A fitted model's guesses (not calculations).

formula & space group & case & method & remark & result \\
\hline
lithium barium selenide (Li2BaSe2) & P-3m1 & - & ML-r2SCAN & - & ε_∞ (r2SCAN) 4.47 \\
Ba6SrHf(BO3)6 & R-3 & - & ML-r2SCAN+rVV10 & - & estimated energy band gap 5.14 eV \\
VB & Pnma & (011) surface & ML-r2SCAN & - & E_surf 3.75 J/m^2 \\
Sr-Zn-Tl compound Sr5ZnTl4 & P4/mmm & - & ML-r2SCAN & - & shear modulus G 17.6 GPa \\
molybdenum tin bismuth oxide (MoSnBiO6) & P3m1 & - & ML-r2SCAN+U & - & valence-band hole effective mass 2.40 mₑ \\
magnesium manganese oxide (Mg10Mn3O16) & Pmmm & - & ML-HSE06 & - & estimated energy band gap 3.64 eV \\
NbCrN on GaN(0001) & - & - & ML-r2SCAN with HSE06 band edges & this method failed a lab check & Schottky barrier height for electrons 0.71 eV \\
Ca2Yb3Y6Ag12Pd14 & P3m1 & - & ML-r2SCAN & - & bulk modulus B_0 92 GPa \\
La-Ga compound LaGa2 & P6/mmm & (11-22) face & ML-r2SCAN+rVV10 & - & E_surf 1.28 J/m^2 \\
AgHoHfO4 & Pnma & (010) surface & ML-r2SCAN & 4f levels left out & valence band maximum below the vacuum level 5.53 eV \\
Hf-Zr-Zn compound HfZr6Zn5 & Immm & - & ML-r2SCAN & - & plasma energy ħω_p 2.32 eV \\
HgSb2F12 & P21/c & - & ML-r2SCAN+rVV10 & - & enthalpy of formation -2.33 eV/atom \\
Rb2NpP2S7 & C2 & - & ML-r2SCAN+rVV10 & - & enthalpy of formation -1.15 eV/atom \\
Ba4In7Sn12Bi3 & P63/mcm & - & ML-PBEsol & - & enthalpy of formation -0.28 eV/atom \\
Sc-Zn-In compound Sc2Zn2In & P4/mbm & (3 1 0) face & ML-r2SCAN & - & work function φ 3.92 eV \\
magnesium calcium oxide (Mg3CaO4) & P-4 & - & ML-r2SCAN & - & total (electronic + ionic) dielectric constant 7.6 \\